# ML estimates for known or invented materials

When the (100) surface plane of Ag₂CdSiS₄ [Pna2₁] is calculated with ML-r2SCAN meta-GGA, the tensile surface stress averaged over directions is 0.05 N/m.